Rough figures, taken from calculations and perturbed at random

Within approximate hybrid DFT (HSE06), a N-for-O substitution paired with a missing O atom (N_O–v_O) in ferroelectric orthorhombic hafnium oxide (remark: a level of N_O–v_O may be missing) is found to have a (1−/0) level's depth below the conduction band minimum of 1.57 eV. C on N's site next to Ca on Al's site in wurtzite AlN in P63mc was studied in approximate hybrid DFT (HSE06), where its (2−/1−) level's depth below the conduction band minimum equals 3.1 eV. Within approximate hybrid DFT (HSE06), an Al-for-Si substitution paired with an O-for-C substitution (Al_Si–O_C) in 4H-silicon carbide is found to have a donor ionization energy (0/1+) of 0.68 eV.